Machine-learning estimates (not first-principles results).

Task: estimate the ML-r2SCAN+rVV10 result for glassy 79.5HfO2·20.5Ta2O5 (remark: a learned potential made the glass).
Answer: density 8.94 g/cm³

Q: What does ML-r2SCAN+rVV10 give for amorphous Al33Ba25La21Si21 oxide (remark: a learned potential made the glass)?
A: The density is 4.42 g/cm³.

Q: What does ML-r2SCAN+rVV10 give for glassy 39.9In2O3·37.8SiO2·22.4ZnO (remark: a learned potential made the glass)?
A: The density is 5.48 g/cm³.

Task: estimate the ML-r2SCAN+rVV10 result for amorphous Ge34As39Te27 (remark: a learned potential made the glass).
Answer: density 5.21 g/cm³

Q: What does ML-r2SCAN+rVV10 give for amorphous Si86Al14 oxynitride with 28% N (remark: a learned potential made the glass)?
A: The density is 2.59 g/cm³.

Task: estimate the ML-r2SCAN+rVV10 result for glassy Ag22Sb15Se3S60 (remark: a learned potential made the glass).
Answer: density 4.52 g/cm³

Task: estimate the ML-r2SCAN meta-GGA result for non-crystalline W57Al20Hf8Si15 (remark: a learned potential made the glass).
Answer: density 13.47 g/cm³

Task: estimate the ML-r2SCAN+rVV10 result for glassy Ge4P6Te62S28 (remark: a learned potential made the glass).
Answer: density 4.74 g/cm³

Q: What does ML-r2SCAN meta-GGA give for glassy Mo44Al9B5N42 (remark: a learned potential made the glass)?
A: The density is 7.10 g/cm³.

Q: What does ML-r2SCAN meta-GGA give for non-crystalline Co71Ge29 (remark: a learned potential made the glass)?
A: The density is 8.67 g/cm³.

Task: estimate the ML-r2SCAN+rVV10 result for glassy 69.1HfO2·21.2La2O3·9.7TiO2 (remark: a learned potential made the glass).
Answer: density 7.81 g/cm³

Q: What does ML-r2SCAN+rVV10 give for amorphous B70Si23W7 oxide (remark: a learned potential made the glass)?
A: The density is 2.43 g/cm³.